Estimated by a model fitted to DFT

{"formula": "bixbyite In2O3", "case": "N on the O sublattice as a nearest neighbour of Te on the O sublattice", "xc": "ML-HSE06", "remark": "shallow levels aren't counted", "ε(+2/+1) measured down from the conduction band edge [eV]": 1.3}
{"formula": "α-Al2O3", "case": "Ba on Al's site next to S on O's site", "xc": "estimated HSE06", "remark": "shallow levels aren't counted", "transition level above valence band (+4/+3) [eV]": 0.32}
{"formula": "monoclinic HfO2", "case": "N on the O sublattice with interstitial Co as its nearest neighbour", "xc": "estimated HSE06", "remark": "shallow levels aren't counted", "transition level above valence band (0/-1) [eV]": 4.47}
{"formula": "low quartz (SiO2)", "case": "As_O substitutional defect next to Sc at a site normally held by Si", "xc": "ML-predicted HSE06", "charge-conserving binding energy for As_O(+3) + Sc_Si(+1) → As_O–Sc_Si(+4) [eV]": 5.63}
{"formula": "4H-SiC", "sg": "P6₃mc, #186", "case": "missing C atom neighboring vanadium in an interstitial position", "xc": "ML-predicted DFT-HSE06", "binding energy E_b for p-type limit, E_F = E_v (> 0 is attractive) [eV]": -0.72}
{"formula": "wurtzite AlN", "case": "Cl(N) diffusing via V(N) [-1]", "xc": "surrogate HSE06", "activation energy for migration [eV]": 5.08}
{"formula": "wurtzite GaN", "case": "substitutional Sn on the Ga site next to interstitial F", "xc": "estimated HSE06", "binding energy of the neutral pair [eV]": 3.14}
{"formula": "2H-WS2", "sg": "P63/mmc", "case": "Na atom occupying a W site next to a vacant S site", "xc": "estimated HSE06", "remark": "shallow levels aren't counted", "ε(-1/-2) referenced to the valence band edge [eV]": 0.94}
{"formula": "wurtzite ZnO", "case": "nearest-neighbor pair of a Te_O substitution and a tin atom occupying a zinc site", "xc": "estimated HSE06", "remark": "shallow levels aren't counted", "thermodynamic +1/0 level above the valence band [eV]": 2.45}
{"formula": "cubic BN", "case": "extra, interstitial nickel atom beside an extra, interstitial manganese atom", "xc": "ML-HSE06", "remark": "shallow levels aren't counted", "ε(0/-1) referenced to the valence band edge [eV]": 4.93}
{"formula": "crystalline InGaZnO4, with Ga and Zn ordered in rows", "case": "K substituting for In paired with a Sc_Ga substitution", "xc": "surrogate HSE06", "binding energy when E_F lies at the conduction band's bottom [eV]": -0.03}
{"formula": "diamond (carbon)", "case": "Sn on a lattice site next to interstitial vanadium", "xc": "ML-estimated DFT-HSE06", "binding energy (positive if they attract) (between neutral defects) [eV]": 1.42}
{"formula": "rutile SnO2", "sg": "P42/mnm", "case": "Ga-on-Sn substitution next to one C atom in place of a host Sn atom", "xc": "ML-predicted HSE06", "binding energy of the complex formed via C_Sn(0) + Ga_Sn(-1) → C_Sn–Ga_Sn(-1) [eV]": 0.3}
{"formula": "GaSb", "case": "substitutional W on the Ga sublattice diffusing with a Ga vacancy [-2], zinc-blende", "xc": "ML-r2SCAN", "activation energy for migration [eV]": 2.02}
{"formula": "β-Ga2O3", "case": "Ta_Ga–V_Ga pair with charge -1", "xc": "estimated HSE06", "hopping barrier for long-range diffusion [eV]": 2.8}
{"formula": "zinc-blende GaP", "sg": "F-43m", "case": "substitutional cadmium on the gallium sublattice paired with a Mn_i interstitial", "xc": "ML-HSE06", "neutral binding energy [eV]": 1.93}
{"formula": "zinc-blende InP", "case": "Ge-on-In substitution and As at a site normally held by In side by side", "xc": "estimated HSE06", "charge-conserving binding energy for As_In(0) + Ge_In(+1) → As_In–Ge_In(+1) [eV]": 0.13}
{"formula": "rhombohedral LaAlO3", "case": "nearest-neighbor pair of a C_i interstitial and K substituting for Al", "xc": "ML-estimated HSE06", "binding energy (positive if they attract) (K_Al(-2) + C_i(0) → K_Al–C_i(-2)) [eV]": 0.68}
{"formula": "quartz-type GeO2", "case": "Be at a Ge site next to Si at a Ge site", "xc": "ML-estimated HSE06", "remark": "shallow levels aren't counted", "-1/-2 thermodynamic level below the CBM [eV]": 2.56}
{"formula": "ZnS", "case": "Se substituting S and migrating via a S vacancy carrying total charge 0, zinc-blende", "xc": "ML-predicted r2SCAN", "energy barrier for diffusion (excluding formation) [eV]": 2.7}
{"formula": "diamond-cubic Ge", "case": "complex of B replacing a Ge atom and an extra, interstitial Cr atom", "xc": "ML-HSE06", "defect-pair binding energy for B_Ge(-1) + Cr_i(+1) → B_Ge–Cr_i(0) [eV]": 0.44}
{"formula": "monoclinic ZrO2", "case": "one Fe atom in an interstitial position directly beside the Sb-on-Zr substitution", "xc": "ML-predicted HSE06", "remark": "shallow levels aren't counted", "+3/+2 thermodynamic level (from VBM) [eV]": 2.12}
{"formula": "Si2N2O", "sg": "Cmc21", "case": "nearest-neighbor pair of a nitrogen vacancy and a S_N substitution", "xc": "ML-predicted HSE06", "charge-conserving binding energy for S_N(0) + v_N(-1) → S_N–v_N(-1) [eV]": 1.74}
{"formula": "BeO", "case": "F_O–V_O pair in the +3 charge state, wurtzite", "xc": "ML-estimated HSE06", "diffusion barrier [eV]": 2.78}